formula & method & remark & electron barrier from the first layer into the second [eV] \\
\hline
interface of AlAsP (P content 6.25%) with InGaP (In content 87.5%), strained to GaAs (001) & ML-HSE06+SOC & this method failed a lab check & -0.25 \\
interface of In$_{0.375}$Al$_{0.625}$As$_{0.625}$Sb$_{0.375}$ with In$_{0.3125}$Ga$_{0.6875}$As$_{0.0625}$Sb$_{0.9375}$, strained to In$_{0.3125}$Ga$_{0.6875}$Sb (001) & ML-HSE06+SOC & this method failed a lab check & -0.19 \\
interface of CdZnO (Cd content 12.5%) with In$_{0.25}$Al$_{0.4375}$Ga$_{0.3125}$N, strained to GaN (0001) & ML-HSE06+SOC & this method failed a lab check & 0.48 \\
interface of ZnMgSe (Zn content 18.75%) with GaAs, strained to MgSe$_{0.9375}$Te$_{0.0625}$ (001) & ML-HSE06+SOC & this method failed a lab check & -0.70 \\
interface of GaPSb (Sb content 62.5%) with GaAsSb (Sb content 43.75%), strained to InAs (001) & ML-HSE06+SOC & this method failed a lab check & -0.25 \\
interface of InGaP (In content 56.25%) with Zn$_{0.125}$Mg$_{0.875}$S$_{0.0625}$Se$_{0.9375}$, strained to In$_{0.25}$Ga$_{0.75}$As (110) & ML-HSE06+SOC & this method failed a lab check & 0.46 \\
Al0.375Ga0.625As0.9375P0.0625/CdS0.8125Se0.1875 on In0.375Ga0.625P(001) & ML-HSE06+SOC & this method failed a lab check & -1.03 \\
interface of GaAs with AlAsP (P content 6.25%), strained to ZnSe (001) & ML-HSE06+SOC & this method failed a lab check & 0.05 \\
interface of InGaAs (In content 6.25%) with Al$_{0.375}$Ga$_{0.625}$As$_{0.6875}$Sb$_{0.3125}$, strained to InAs (001) & ML-HSE06+SOC & this method failed a lab check & 0.54 \\
In0.25Al0.125Ga0.625As/In0.8125Ga0.1875As on GaAs(110) & ML-HSE06+SOC & this method failed a lab check & -0.42 \\
interface of GaAsP (P content 37.5%) with In$_{0.125}$Ga$_{0.875}$As$_{0.75}$Sb$_{0.25}$, strained to In$_{0.5625}$Ga$_{0.4375}$As (001) & ML-HSE06+SOC & this method failed a lab check & -0.18 \\
interface of In$_{0.625}$Al$_{0.25}$Ga$_{0.125}$P with Hg$_{0.1875}$Zn$_{0.8125}$S$_{0.5}$Se$_{0.5}$, strained to GaAs (001) & ML-HSE06+SOC & this method failed a lab check & -0.47 \\
interface of InP with SiGe (Ge content 50%), strained to GaAs$_{0.8125}$Sb$_{0.1875}$ (110) & ML-HSE06+SOC & this method failed a lab check & -0.12 \\
interface of GaAs with Al$_{0.0625}$Ga$_{0.9375}$As$_{0.6875}$P$_{0.125}$Sb$_{0.1875}$, strained to In$_{0.25}$Ga$_{0.75}$As (001) & ML-HSE06+SOC & this method failed a lab check & 0.13 \\
interface of GeSn (Sn content 3.125%) with AlGaAs (Al content 31.25%), strained to GaAs (001) & ML-HSE06+SOC & this method failed a lab check & 0.24 \\
Si0.65625Ge0.34375/Sn on Si0.75Ge0.25(001) & ML-HSE06+SOC & this method failed a lab check & 0.07 \\
interface of GaN with AlInN (Al content 68.75%), strained to GaN (0001) & ML-HSE06+SOC & this method failed a lab check & -0.16 \\
interface of AlAsSb (Sb content 12.5%) with Al$_{0.1875}$Ga$_{0.8125}$As$_{0.75}$Sb$_{0.25}$, strained to GaAs (001) & ML-HSE06+SOC & this method failed a lab check & 0.17 \\
interface of InAlSb (In content 37.5%) with In$_{0.75}$Al$_{0.25}$As$_{0.1875}$P$_{0.8125}$, strained to CdTe (001) & ML-HSE06+SOC & this method failed a lab check & -0.87 \\
interface of AlGaSb (Al content 87.5%) with InP, strained to InAs (001) & ML-HSE06+SOC & this method failed a lab check & -0.93 \\
interface of InAlP (In content 18.75%) with GaAsP (P content 93.75%), strained to InP (001) & ML-HSE06+SOC & this method failed a lab check & -0.04 \\
interface of MgSTe (Te content 43.75%) with CdS, strained to Si$_{0.125}$Ge$_{0.875}$ (001) & ML-HSE06+SOC & this method failed a lab check & -1.29 \\
interface of In$_{0.25}$Ga$_{0.75}$As$_{0.6875}$Sb$_{0.3125}$ with AlAs$_{0.625}$P$_{0.25}$Sb$_{0.125}$, strained to In$_{0.5}$Al$_{0.5}$As (001) & ML-HSE06+SOC & this method failed a lab check & 0.28 \\
interface of GaAs with CdSeTe (Te content 31.25%), strained to Cd$_{0.875}$Mg$_{0.125}$Se (110) & ML-HSE06+SOC & this method failed a lab check & 0.40 \\